Neural-network predictions for known or invented materials

compound & symmetry & system & theory & remark & transition level ε(0/-) measured down from the CBM [eV] \\
\hline
aluminum trifluoride & R$\bar{3}$c, rhombohedral & Ti at the Al position & ML-r2SCAN with HSE06 band edges & further charges may be stable & 2.11 \\
barium thiocyanate & C2/c, monoclinic & S-on-N antisite defect & ML-hybrid DFT (HSE06) & further charges may be stable & 1.89 \\
ScPN$_{2}$ & I$\bar{4}$2d, tetragonal & P vacancy & ML-hybrid DFT (HSE06) & further charges may be stable & 1.30 \\
Bi$_{3}$SbO$_{7}$ & P$\bar{1}$, triclinic & Mn at the Sb position & ML-r2SCAN with HSE06 band edges & further charges may be stable & 2.99 \\
Be3CdS4 & P1 & Al on Be's site & ML-hybrid DFT (HSE06) & further charges may be stable & 0.29 \\
distrontium silicide & Pnma, orthorhombic & Li at the Sr position & ML-hybrid DFT (HSE06) & further charges may be stable & 0.79 \\
Y$_{5}$ScN$_{6}$ & C2/m, monoclinic & Mg at the Sc position & ML-r2SCAN with HSE06 band edges & further charges may be stable & 1.08 \\
ordered Mg$_{0.75}$Zn$_{0.25}$O & P$\bar{4}$3m, cubic & Fe at the Mg position & ML-r2SCAN+rVV10 with HSE06 band edges & further charges may be stable & 0.01 \\